Surrogate-model predictions

1. diamond cubic Si in Fd-3m, Co on Si's site next to interstitial Co: ML-estimated HSE06 (remark: shallow levels aren't counted) transition level above valence band (+1/0) 0.29 eV
2. beta-Ga2O3 in C2/m, Be on Ga's site next to interstitial N: ML-predicted HSE06 binding energy (positive if they attract) (Be_Ga(-1) + N_i(-1) → Be_Ga–N_i(-2)) -0.16 eV
3. InGaZnO4 (indium gallium zinc oxide) in P2/m, No. 10, B substitutional on Ga paired with a Li substitutional on Zn (B_Ga–Li_Zn), chemically ordered alloy: ML-estimated HSE06 binding energy (positive if they attract) (B_Ga(+1) + Li_Zn(0) → B_Ga–Li_Zn(+1)) 0.46 eV
4. ordered Hf0.5Zr0.5O2 in Pc, No. 7, Cu substitutional on Hf paired with a Si substitutional on Hf (Cu_Hf–Si_Hf), chemically ordered alloy: surrogate HSE06 binding energy (positive if they attract) (between neutral defects) 1.13 eV